Surrogate-model predictions

Formula; Case; Theory; Result
wurtzite GaN; interstitial C next to interstitial N; ML-predicted HSE06; fixed-charge binding energy (q = +2) 1.63 eV
hafnon (HfSiO4); extra, interstitial H atom beside La substituting for Hf; surrogate HSE06; binding energy (positive if they attract) (between neutral defects) 6.1 eV
orthorhombic Si2N2O; +2 state of C_N + V_N complex; ML-estimated HSE06; rate-limiting migration barrier 3.91 eV
InGaAs2; Nb interstitial with charge +5, ordered zinc-blende; ML-r2SCAN; migration barrier 1.85 eV